crystal, symmetry, system, theory, result
O5PTa, "Ama2, orthorhombic", "neutral oxygen vacancy, O-rich", ML-DFT-r2SCAN, formation energy 4.19 eV
Ba4CuNb3Zn3, "P2, monoclinic", (010) face, ML-DFT-r2SCAN, specific surface energy 0.40 J/m^2